| crystal | symmetry | functional | shear modulus μ [GPa] |
|---|---|---|---|
| Sr14Ge11N6 | No. 31 | ML-r2SCAN+rVV10 | 32.8 |
| Zn6Cu7SnMo6 | No. 186 | ML-r2SCAN meta-GGA | 73 |
| La3SbSe3 | No. 161 | ML-r2SCAN+rVV10 | 34.9 |
| ZnW2O7 | No. 1 | ML-r2SCAN meta-GGA | 51 |
| Ca2RuC18H18Br6 | No. 2 | ML-r2SCAN+rVV10 | 26.4 |
| Na2PrIO6 | P21/c | ML-r2SCAN meta-GGA | 53 |
| SrScN | No. 65 | ML-r2SCAN meta-GGA | 24.6 |
| CaCu2Ni2As2Pt5 | No. 12 | ML-r2SCAN meta-GGA | 52 |
| Cs2PaNp3O12 | No. 2 | ML-r2SCAN meta-GGA | 32.6 |
| Cu3TeTa3O11 | No. 2 | ML-r2SCAN+U | 49 |
| PtBe12 | I4/mmm | ML-r2SCAN meta-GGA | 108 |
| CsW4O12 | Im-3m | ML-r2SCAN meta-GGA | 148 |